Neural-network predictions for known or invented materials:

* Ac₂O₂(CN₂) (space group P-3m1): ML-r2SCAN effective mass of electrons in the (001) plane 0.47 m_0
* La₂Zr₂₁TiZnC₇ (space group R3m): ML-r2SCAN hyperbolic spectral bandwidth Δ(ħω) 0.000 eV
* GeCu₂Pt (space group R-3m): ML-r2SCAN ε_2 at 633 nm 17.0
* Mg₂SnCd₂Se₅ (space group I-4m2): ML-DD-r2SCANH with spin-orbit coupling offset of the lowest direct gap above the band gap computed with DD-r²SCANH 0.201 eV